formula & space group & system & functional & remark & result \\
\hline
tetragonal Ba4Sb2O & I4mm, tetragonal & - & ML-DFT-r2SCAN & - & bulk modulus 34.0 GPa \\
orthorhombic Sc4TeSe3 & Pmmm, orthorhombic & - & ML-r2SCAN, from the Fermi surface & - & mean plasma frequency 4.48 eV \\
Pd(001) in contact with polar orthorhombic hafnia-type HfO2(110) & - & - & ML-r2SCAN+rVV10 with HSE06 band edges & - & electron barrier 3.43 eV \\
cubic Fe6In23 & Fm-3m, cubic & - & ML-DFT-r2SCAN & - & bulk modulus 59 GPa \\
Sc3FeC4 on Si(111), with segregated Se & - & - & ML-r2SCAN with HSE06 band edges & this method failed a lab check & electron barrier 0.39 eV \\
PbGeO3/NaTa0.5Sb0.5O3 heterojunction, strained to PbTiO3 (001) & - & - & an ML model of a dielectric-dependent hybrid+SOC & this method failed a lab check & electron barrier from the first layer into the second 2.85 eV \\
GaAs(100)/Mo3Os interface & - & - & ML-DFT-r2SCAN & - & interface energy 1.41 J/m² \\
In0.5Al0.0625Ga0.4375Sb/In0.3125Al0.6875As heterojunction, strained to InP (110) & - & - & ML-HSE06+SOC & this method failed a lab check & hole barrier from the first layer into the second 1.37 eV \\
Am7GaGe8O28 & C2 & - & ML-r2SCANh & - & energy of formation -2.50 eV/atom \\
monoclinic Mg16ZrTi7O32 & C2, monoclinic & - & ML-DFT-r2SCAN & - & hole mass 8.0 m_e \\
3C-Ag(111) deposited on tetragonal HfSiS(001) & - & - & ML-r2SCAN+rVV10 & this method failed a lab check & work of separation 0.89 J/m² \\
orthorhombic Hf3Zn4Ga4 & Immm, orthorhombic & - & ML-DFT-r2SCAN & - & plasma frequency 3.69 eV \\
non-crystalline Si0.52Ge0.24Se0.24 & - & - & ML-r2SCAN+rVV10 & a learned potential made the glass & density 3.76 g/cm³ \\
B3AsO6 & Cc & - & ML-DFT-r2SCAN & - & shear modulus 13.0 GPa \\
orthorhombic Be2SnO4 & Pnma, orthorhombic & - & ML-r2SCAN, without spin-orbit coupling, over all directions & - & mean electron mass 0.44 m_e \\
TiSi2(111) (Fddd) deposited on hexagonal Mg(10-11), coincidence cell 4 & - & - & ML-r2SCAN+rVV10 & this method failed a lab check & work of separation 1.75 J/m² \\
CuPd(110) in contact with Ta2C(01−12) & - & - & ML-r2SCAN+rVV10 & this method failed a lab check & work of separation 3.88 J/m² \\
cubic Ca2C & Fm-3m, cubic & (110)-oriented surface & ML-DFT-r2SCAN & - & surface energy 0.69 J/m2 \\
monoclinic ZrAs2O7 & P21, monoclinic & neutral oxygen-site vacancy, O-rich regime & ML-DFT-r2SCAN & - & defect formation energy 2.35 eV \\
cubic InAs(110) on rhombohedral RbDyO2(10-14), coincidence cell 2 & - & - & ML-r2SCAN+rVV10 with HSE06 band edges & 4f levels left out & valence offset (film less substrate) 1.50 eV \\
H-terminated diamond(110)/Zr5Si3 interface & - & - & ML-DFT-r2SCAN & - & interface energy 1.02 J/m² \\
Sc-doped Pt at 850 K & - & - & ML-DFT-r2SCAN & - & free energy of segregation to grain boundaries -0.11 eV \\
monoclinic AgCu2SnF8 & C2/m, monoclinic & - & ML-r2SCAN, quasi-harmonic to first order & - & mean linear thermal expansion at 300 K by r2SCAN 19.2 10⁻⁶/K \\
K2Nb3F9 & Cmc21 & - & ML-r2SCAN and HSE06 & - & static permittivity 6.16 \\
Si(110)/CoGa3 interface & - & - & ML-r2SCAN with HSE06 band edges & this method failed a lab check & electron barrier 0.55 eV \\
orthorhombic BaGe2O5 & Cmce, orthorhombic & oxygen-site chlorine & ML-r2SCAN with HSE06 band edges & further charges may be stable & transition level above valence band (0/-1) 3.77 eV \\
orthorhombic Na3Pa3Si3N10 & Ccc2, orthorhombic & (110)-oriented surface & ML-DFT-r2SCAN & - & ionization energy 3.66 eV \\
Mg2BaCdSe4 & I-42m & Cd vacancy, in the growth that favours it most & ML-r2SCAN+rVV10 with HSE06 band edges & further charges may be stable & formation energy with Fermi level in mid gap 1.30 eV \\
monoclinic La3CuGa3 & C2/m, monoclinic & (010)-oriented surface & ML-DFT-r2SCAN & - & work function 3.12 eV \\
CdZnTe2(001)/AuPb2 interface & - & - & ML-r2SCAN with HSE06 band edges & this method failed a lab check & electron barrier 0.70 eV \\
orthorhombic CsTbZnSe3 & Cmcm, orthorhombic & terbium-site titanium & ML-r2SCAN+rVV10 with HSE06 band edges & further charges may be stable; 4f levels left out & transition level above valence band (0/-1) 2.47 eV \\
BiAs2S4 & P1 & - & ML-r2SCAN+rVV10 & - & bulk modulus 22.1 GPa \\